Neural-network predictions for known or invented materials.

Calculations on Cl replacing O (ClO) in orthorhombic Zn$_{2}$SiO$_{4}$ (space group Pnma, No. 62) (in the growth that favours it most) with ML-r2SCAN with HSE06 band edges (remark: further charges may be stable) yield a defect formation energy at mid-gap of 0.71 eV.

Calculations on La at an interstitial site (La$_{i}$) in triclinic Li$_{8}$Ta$_{2}$O$_{9}$ (space group P$\bar{1}$, No. 2) (in the growth that favours it most) with ML-r2SCAN with HSE06 band edges (remark: further charges may be stable) yield a defect formation energy at mid-gap of 0.64 eV.

With ML-r2SCAN+rVV10 with HSE06 band edges, we obtain for a Se-on-Y antisite defect (SeY) in orthorhombic BaYCuSe$_{3}$ (space group Cmcm, No. 63) (in the growth that favours it most) (remark: further charges may be stable) a defect formation energy at mid-gap of 1.81 eV.

With ML-r2SCAN with HSE06 band edges, we obtain for a vacancy on the Y sublattice (VY) in trigonal YAl$_{7}$P$_{8}$ (space group P3m1, No. 156) (in the growth that favours it most) (remark: further charges may be stable) a defect formation energy at mid-gap of 2.98 eV.